{"compound": "V2MoRu", "space_group": "P4/mmm, #123", "method": "ML-r²SCAN", "Drude plasma frequency [eV]": 4.88}
{"compound": "Nb3Al2In2Ga2Cu3", "space_group": "P1, #1", "method": "ML-r²SCAN", "Drude plasma frequency [eV]": 2.25}